Estimates from a network trained on simulations for known or invented materials (not simulated directly):

According to ML-r²SCAN, EuAsO2Cl (P2_1/m) has an energy distance to the next-lowest conduction band with the same spin orientation of 0.1 eV. At the ML-r²SCAN level, KPuWO8S (I-4) shows an energy distance to the next-lowest conduction band with the same spin orientation of 0.1 eV. According to ML-r²SCAN, Co8Fe3CrO16 (Ccc2) has an energy distance to the next-lowest conduction band with the same spin orientation of 0.0 eV. According to ML-r2SCAN+U, GaNiK2F7 (Imma) has an energy distance to the next-lowest conduction band with the same spin orientation of 0.2 eV. According to ML-r2SCAN+U, LiVH2P2O8 (C2/c) has an energy distance to the next-lowest conduction band with the same spin orientation of 0.2 eV. At the ML-r2SCAN+U level, Mn3Ba3Te2O16 (Cm) shows an energy distance to the next-lowest conduction band with the same spin orientation of 0.1 eV. According to ML-r2SCAN+rVV10, ULi2Rb2Se4 (C2/m) has an energy distance to the next-lowest conduction band with the same spin orientation of 0.1 eV. At the ML-r2SCAN+U level, ScNiFrF6 (P4_2nm) shows an energy distance to the next-lowest conduction band with the same spin orientation of 0.0 eV. According to ML-r2SCAN+U, Cu2Lu3NbP6O24 (P1) has an energy distance to the next-lowest conduction band with the same spin orientation of 1.8 eV. At the ML-r²SCAN level, Ca2Cu2P2H2PbO12 (P212121) shows an energy distance to the next-lowest conduction band with the same spin orientation of 0.0 eV. At the ML-r2SCAN+U level, NiMgK2F6 (P4/mmm) shows an energy distance to the next-lowest conduction band with the same spin orientation of 0.1 eV. According to ML-r2SCAN+U+rVV10, PdNiI6 (P3) has an energy distance to the next-lowest conduction band with the same spin orientation of 0.0 eV. According to ML-r2SCAN+U, Ba3AsIr2W6O24 (P-1) has an energy distance to the next-lowest conduction band with the same spin orientation of 0.3 eV. At the ML-r²SCAN level, OsBeF6 (R-3) shows an energy distance to the next-lowest conduction band with the same spin orientation of 0.0 eV. At the ML-r2SCAN+U level, Ta2NiMg2O8 (C2/c) shows an energy distance to the next-lowest conduction band with the same spin orientation of 0.0 eV. At the ML-r2SCAN+U level, CoNdBaO4 (P2_12_12_1) shows an energy distance to the next-lowest conduction band with the same spin orientation of 0.0 eV. According to ML-r2SCAN+rVV10, RuOF2 (Immm) has an energy distance to the next-lowest conduction band with the same spin orientation of 0.0 eV. At the ML-r2SCAN+U level, CeCaRbCl6 (P-31c) shows an energy distance to the next-lowest conduction band with the same spin orientation of 0.0 eV. According to ML-r2SCAN+U, Cr3Ni3Se2O16 (Cm) has an energy distance to the next-lowest conduction band with the same spin orientation of 0.1 eV. According to ML-r2SCAN+rVV10, C14H14Al2CuN2O8S4 (P-1) has an energy distance to the next-lowest conduction band with the same spin orientation of 0.8 eV. According to ML-r2SCAN+U, ZnMn2Ti4Sr6O17 (P-3m1) has an energy distance to the next-lowest conduction band with the same spin orientation of 0.1 eV. At the ML-r2SCAN+rVV10 level, C8H10Cl2MnGa4O2 (C2/c) shows an energy distance to the next-lowest conduction band with the same spin orientation of 0.0 eV. At the ML-r2SCAN+U level, Mo4ZnSe2O6 (P-6) shows an energy distance to the next-lowest conduction band with the same spin orientation of 0.0 eV. According to ML-r²SCAN, IrCaPb2O6 (P2_1/c) has an energy distance to the next-lowest conduction band with the same spin orientation of 0.0 eV. According to ML-r2SCAN+U, Mn8Ti2Rb2Si3O21 (P2_1/c) has an energy distance to the next-lowest conduction band with the same spin orientation of 0.0 eV. According to ML-r²SCAN, EuAl2O(LuO3)2 (R32) has an energy distance to the next-lowest conduction band with the same spin orientation of 1.5 eV. At the ML-r2SCAN+U+rVV10 level, H3OCoAs2F13 (Pnma) shows an energy distance to the next-lowest conduction band with the same spin orientation of 0.1 eV. According to ML-r²SCAN, GdNa9As4S12 (C2) has an energy distance to the next-lowest conduction band with the same spin orientation of 0.0 eV. According to ML-r2SCAN+U, U2RbCsO6 (P-4m2) has an energy distance to the next-lowest conduction band with the same spin orientation of 0.0 eV. At the ML-r2SCAN+U level, V2Rh2MgO8 (C2) shows an energy distance to the next-lowest conduction band with the same spin orientation of 0.1 eV. At the ML-r2SCAN+U level, Cu4AgNa3O8 (Pmm2) shows an energy distance to the next-lowest conduction band with the same spin orientation of 0.2 eV. At the ML-r2SCAN+U level, SnFeYSrO6 (Pc) shows an energy distance to the next-lowest conduction band with the same spin orientation of 0.0 eV.